Machine-learning estimates, not calculations

{"compound": "β-Si3N4", "space_group": "P63/m", "system": "interstitial H next to interstitial Mn", "method": "ML-estimated hybrid DFT (HSE06)", "complex binding energy (p-type limit, EF = Ev, positive = bound) [eV]": -1.43}
{"compound": "cubic scandium oxide", "system": "Fe at an interstitial site neighboring Ti substituting for Sc", "method": "ML-predicted hybrid DFT (HSE06)", "complex binding energy (Ti_Sc^• + Fe_i^•• -> (Ti_Sc-Fe_i)^•••, positive = bound) [eV]": -0.22}
{"compound": "α-germanium", "system": "substitutional Pd dopant neighboring a substitutional C dopant", "method": "estimated hybrid DFT (HSE06)", "complex binding energy (C_Ge^× + Pd_Ge′ -> (C_Ge-Pd_Ge)′, positive = bound) [eV]": 0.37}
{"compound": "ceria (CeO2)", "space_group": "Fm-3m", "system": "Mg on Ce's site next to a vacancy of Ce", "method": "ML-estimated hybrid DFT (HSE06)", "complex binding energy (neutral defects, positive = bound) [eV]": 1.33}
{"compound": "monoclinic hafnium oxide", "system": "In substituting for Hf neighboring As substituting for O", "method": "ML-estimated hybrid DFT (HSE06)", "complex binding energy (Fermi level at the host's own trapped hole's level, positive = bound) [eV]": 1.38}
{"compound": "theta-alumina", "system": "Zr substituting for Al neighboring Ga substituting for Al", "method": "ML-estimated hybrid DFT (HSE06)", "complex binding energy (Ga_Al^× + Zr_Al^• -> (Ga_Al-Zr_Al)^•, positive = bound) [eV]": 0.02}
{"compound": "IGZO", "space_group": "P2/m", "system": "Mg substituting for Zn neighboring La substituting for Ga, an ordered alloy", "method": "ML-estimated hybrid DFT (HSE06)", "complex binding energy (p-type limit, EF = Ev, positive = bound) [eV]": 0.04}
{"compound": "ZnTe", "space_group": "F-43m", "system": "Si on Zn's site next to interstitial C", "method": "ML-predicted hybrid DFT (HSE06)", "complex binding energy (neutral defects, positive = bound) [eV]": 2.02}